Estimated by a model fitted to DFT

[estimated r2SCAN+rVV10] MgCu2-type HfMo2(110)/cubic Ir(110) junction: work of separation = 6.81 J/m²
[estimated r2SCAN+rVV10] rhombohedral B6As(01-12)/rhombohedral AgScO2(0001) junction: work of separation = 1.72 J/m²
[estimated r2SCAN+rVV10] cubic RbBr(110)/cubic Rb2PtCl6(110) junction: work of separation = 0.35 J/m²
[estimated r2SCAN+rVV10] full-Heusler Co2MnGe(100)/cubic TiIr3(110) junction: work of separation = 5.47 J/m²
[estimated r2SCAN+rVV10] hexagonal Hf(10-10)/TiSi2(111) (Fddd) junction: work of separation = 3.8 J/m²
[estimated r2SCAN+rVV10] TiC(110) with a V(110) overlayer (remark: this method has passed no lab check, and failed one on pairs that react): work of separation = 5.69 J/m²
[estimated r2SCAN+rVV10] cubic SrSe(100)/orthorhombic ThSe2(100) junction: work of separation = 0.3 J/m²
[estimated r2SCAN+rVV10] F-43m NiMnSb(111) on P63/mmc PtSn(10-10): work of separation = 2.5 J/m²
[estimated r2SCAN+rVV10] cubic CoGa(110)/anti-ThCr2Si2-type La2BiO2(103) junction: work of separation = 1.34 J/m²
[estimated r2SCAN+rVV10] Pm-3m Ba3SnO(100) on F-43m GaSb(100) (remark: this method failed a lab check: work of separation): work of separation = 1.4 J/m²
[estimated r2SCAN+rVV10] β-Co(111)/tetragonal TiAl(101) junction: work of separation = 4.41 J/m²
[estimated r2SCAN+rVV10] SiO2(101) (P4_12_12)/rhombohedral CdCl2(0001) junction: work of separation = 1.24 J/m²